{"formula": "amorphous Ge36Ga31S33", "xc": "ML-r²SCAN with HSE06's shift", "remark": "a learned potential made the glass; this method failed a lab check", "predicted Tauc gap energy E_T [eV]": 0.9}
{"formula": "amorphous Si50Al38Ba12 oxynitride with 34% N", "xc": "ML-r²SCAN with HSE06's shift", "remark": "a learned potential made the glass; this method failed a lab check", "predicted Tauc gap energy E_T [eV]": 5.1}
{"formula": "amorphous Al47Sn35Hf18 oxide", "xc": "ML-r²SCAN with HSE06's shift", "remark": "a learned potential made the glass; this method failed a lab check", "predicted Tauc gap energy E_T [eV]": 3.8}
{"formula": "amorphous 60Al2O3·25B2O3·15Nb2O5", "xc": "ML-r²SCAN with HSE06's shift", "remark": "a learned potential made the glass; this method failed a lab check", "predicted Tauc gap energy E_T [eV]": 4.5}
{"formula": "amorphous Si54P27B19 oxide", "xc": "ML-r²SCAN with HSE06's shift", "remark": "a learned potential made the glass; this method failed a lab check", "predicted Tauc gap energy E_T [eV]": 7.8}
{"formula": "amorphous 70.9Al2O3·29.1ZrO2", "xc": "ML-r²SCAN with HSE06's shift", "remark": "a learned potential made the glass; this method failed a lab check", "predicted Tauc gap energy E_T [eV]": 5.6}
{"formula": "a-Ge30Te35Se35", "xc": "ML-r²SCAN with HSE06's shift", "remark": "a learned potential made the glass; this method failed a lab check", "predicted Tauc gap energy E_T [eV]": 0.9}
{"formula": "amorphous 76.8SiO2·13B2O3·10.2MgO", "xc": "ML-r²SCAN with HSE06's shift", "remark": "a learned potential made the glass; this method failed a lab check", "predicted Tauc gap energy E_T [eV]": 7.4}
{"formula": "a-Ga27S73", "xc": "ML-r²SCAN with HSE06's shift", "remark": "a learned potential made the glass; this method failed a lab check", "predicted Tauc gap energy E_T [eV]": 2.2}
{"formula": "a-(HfO2)0.66(TiO2)0.34", "xc": "ML-r²SCAN with HSE06's shift", "remark": "a learned potential made the glass; this method failed a lab check", "predicted Tauc gap energy E_T [eV]": 4.3}
{"formula": "amorphous 46.3La2O3·37.4PbO·16.3Al2O3", "xc": "ML-r²SCAN with HSE06's shift", "remark": "a learned potential made the glass; this method failed a lab check", "predicted Tauc gap energy E_T [eV]": 3.3}
{"formula": "a-Ti24Ge8As22S46", "xc": "ML-r²SCAN with HSE06's shift", "remark": "a learned potential made the glass; this method failed a lab check", "predicted Tauc gap energy E_T [eV]": 1.7}